Formula, Theory, Remark, Dens. [g cm⁻³]
amorphous Ta0.46Ge0.44Zr0.05Te0.05O2.23, ML-r2SCAN+rVV10, a learned potential made the glass, 5.8
amorphous Fe85Ta15, ML-r²SCAN, a learned potential made the glass, 9.7
amorphous Al13Fe74Si13, ML-r²SCAN, a learned potential made the glass, 6.6
amorphous Ga0.48Sn0.28Zn0.24O1.52, ML-r2SCAN+rVV10, a learned potential made the glass, 5.8
amorphous Se26Hf17Te38S19, ML-r2SCAN+rVV10, a learned potential made the glass, 5.8
amorphous Zn45Si31Ag24 oxide, ML-r2SCAN+rVV10, a learned potential made the glass, 4.8
amorphous Ge25S51Sb24, ML-r2SCAN+rVV10, a learned potential made the glass, 3.9
amorphous Mg26Se5Te69, ML-r2SCAN+rVV10, a learned potential made the glass, 5.0